Task: estimate the ML-r2SCAN meta-GGA result for Sr<sub>3</sub>Mg<sub>4</sub>Ir<sub>4</sub> (Immm).
Answer: plasma energy ħω_p 3.01 eV

Q: What does ML-r2SCAN meta-GGA give for TaGeIrW (P4<sub>2</sub>nm)?
A: The plasma energy ħω_p is 3.09 eV.

Q: What does ML-r2SCAN meta-GGA give for Hf<sub>2</sub>Zn<sub>23</sub>NiGe<sub>4</sub>Pd<sub>2</sub> (Cm)?
A: The plasma energy ħω_p is 3.53 eV.

Task: estimate the ML-r2SCAN meta-GGA result for RuTi<sub>2</sub> (Cmcm).
Answer: plasma energy ħω_p 3.76 eV